Estimates for ideal, clean interfaces

Within ML-estimated r2SCAN+rVV10, monoclinic Ta₆S(100) on top of marcasite-type NiSb₂(010) is found to have a work of separation of 2.51 J/m². cubic HfRu(110) on top of NaTl-type LiGa(111) was studied in ML-estimated r2SCAN+rVV10, where its work of separation equals 2.18 J/m². P4/mbm V3B2(100) on Fddd TiSi2(111) was studied in ML-estimated r2SCAN+rVV10, where its work of separation equals 4.52 J/m². tetragonal SrGa₄(103) on top of tetragonal FePt(001) was studied in ML-estimated r2SCAN+rVV10, where its work of separation equals 3.47 J/m². orthorhombic FeB(001) on top of rhombohedral ZnPtF₆(01-12) was studied in ML-estimated r2SCAN+rVV10 (remark: this method failed a lab check: work of separation), where its work of separation equals 1.67 J/m². Within ML-estimated r2SCAN+rVV10, Fm-3m Rh2P(110) on Pnma MoO3(100) (remark: this method failed a lab check: work of separation) is found to have a work of separation of 0.98 J/m². the Nb(110)–W-terminated WC(0001) interface was studied in ML-estimated r2SCAN+rVV10 (remark: this method has passed no lab check, and failed one on pairs that react), where its work of separation equals 5.16 J/m². cubic TaN(100) on top of rutile RuO₂(101) was studied in ML-estimated r2SCAN+rVV10, where its work of separation equals 3.58 J/m².